Every entry in this file is a machine-learned estimate of what the listed functional would return, not a calculated or measured result. Some random noise has been added.

The short answer is that the ML-predicted HSE06 pair stabilization energy (energy saved by combining two neutral defects into a neutral complex) for the nearest-neighbour pair of substitutional Pd on the In site and Cd occupying one In site in zinc-blende InP is 0.0 eV.
In this work, the pairwise binding energy for the nearest-neighbour pair of a vacancy left by a missing Si atom and W substituting for Hf in hafnon, HfSiO4 (remark: all defects neutral) at the ML-predicted HSE06 level is 3.33 eV.
We report the ML-predicted HSE06 defect binding energy (pair and separate parts all uncharged, positive means bound) for a pair of adjacent defects in cuprite Cu2O comprising the Te_O substitutional defect and La occupying one Cu site as -0.16 eV.
ML-predicted HSE06 predicts the neutral binding energy (referenced to the two isolated neutral defects, positive if pairing is favoured) for an empty O lattice site and a single Ta interstitial on neighbouring sites in bixbyite In2O3 to be about 1.1 eV.
